Machine-learning estimates, not calculations

Ni3P(110) on CrO2(110) / ML-r2SCAN+rVV10 / work of separation 1.6 J m-2
AlB2(0001) on AlN(0001)A / ML-r2SCAN+rVV10 (remark: this method failed a lab check: work of separation) / work of separation 3.6 J m-2
trigonal La2O3(0001) on HgF2(111) / ML-r2SCAN+rVV10 / work of separation 1.5 J m-2
Pt2Si(112) on Y2C(0001) / ML-r2SCAN+rVV10 / work of separation 3.5 J m-2
FePd(001) on GaAs(111)B / ML-r2SCAN+rVV10 (remark: this method failed a lab check: work of separation) / work of separation 2.6 J m-2
YMg(110) on Pt2B(10-10) / ML-r2SCAN+rVV10 / work of separation 3.8 J m-2
TiN(001) bonded to N-terminated ε-Fe2N-type Ta2N(11−21) / ML-r2SCAN+rVV10 (remark: this method has passed no lab check, and failed one on pairs that react) / work of separation 1.7 J m-2
R-3m Sb2Te3(0001) on Pm-3m CsBr(110) / ML-r2SCAN+rVV10 / work of separation 0.2 J m-2
Rb2TeCl6(111) on CaAgAs(10-10) / ML-r2SCAN+rVV10 / work of separation 1 J m-2
PdGa(110) on Cu(110) / ML-r2SCAN+rVV10 / work of separation 3.1 J m-2
Pb(001) on NaCl(001) (rock salt structure) / ML-r2SCAN+rVV10 (remark: this method failed a lab check: a work of adhesion's change between two substrates) / work of separation 0.2 J m-2
Ni2B(110) on NdOBr(001) / ML-r2SCAN+rVV10 (remark: this method failed a lab check: work of separation) / work of separation 0.5 J m-2